Crystal & Space group & Case & Functional & Remark & Result \\
\hline
BAs & F-43m & O on As's site, in the growth that favours it most & ML-r²SCAN with HSE06 band edges & further charges may be stable & formation energy ΔEf with the Fermi level at the center of the bandgap 4.9 eV \\
C5H4O2N4 & P-1, triclinic & - & ML-r²SCAN+rVV10 & - & estimated band gap 2.9 eV \\
CH2N6O2 & P-1, triclinic & F at the O position (FO) & ML-HSE06 & further charges may be stable & (+/0) level relative to the valence band maximum 1.7 eV \\
K3NaNbO3F3 & I4mm, tetragonal & K monovacancy (VK) & an ML model of the study of a defect (r²SCAN+rVV10, against HSE06's band edges) & further charges may be stable & E_f(defect) at EF = (EV + EC)/2 for the most favorable chemical potentials 0.1 eV \\
CaAlON & Pca21, orthorhombic & neutral O monovacancy (VO), O-rich & ML-r²SCAN & - & defect formation enthalpy ΔHf 6.7 eV \\
Re(0001)/single-layer SnO contact & - & - & ML-r²SCAN+rVV10 & - & work per unit area to rigidly separate the interface 1.6 J/m² \\
amorphous Si27Al4.8Sc2.8O65.4 & - & - & ML-r²SCAN & a learned potential made the glass & energy of formation -3.0 eV atom⁻¹ \\
amorphous B48Li26Si26 oxide & - & - & ML-r²SCAN with HSE06's shift & a learned potential made the glass; this method failed a lab check & estimated Tauc gap 7.4 eV \\
SiO2/HfO2 (amorphous, oxide dipole layer with Fe/V = 75/25) & - & - & ML-r²SCAN & a learned potential made the glass; this method failed a lab check; the HfO2 is largely crystalline & threshold voltage shift ΔVth -0.19 V \\
TaNb2Sb2AsO15 & P21/m, monoclinic & As-on-Ta antisite defect (AsTa) & ML-r²SCAN with HSE06 band edges & further charges may be stable & (0/-) level relative to the valence band maximum 3.1 eV \\
Mg8B5N10I & Imma, orthorhombic & In at the B position (InB) & ML-r²SCAN with HSE06 band edges & further charges may be stable & (0/-) level relative to the valence band maximum 3.5 eV \\
yttrium gallium nitride YGaN2 & P63mc, hexagonal & - & ML-r²SCAN & - & formation enthalpy -1.1 eV atom⁻¹ \\
La4N2SeS2(71-1) & C2/m, monoclinic & from the bulk band edges & ML-r²SCAN & - & IP 4.2 eV \\
hafnium tin molybdenum selenide HfSnMoSe6 & P2/m, monoclinic & - & ML-r²SCAN+rVV10 & - & formation enthalpy -0.8 eV atom⁻¹ \\
AuSn2 intermetallic & P-3m1, trigonal & (10-10) slab & ML-r²SCAN & - & NH3 adsorption energy (r2SCAN) -0.5 eV \\
Sc2Ta2O7F2 & P-6, hexagonal & - & ML-r²SCAN & - & bulk modulus B0 176 GPa \\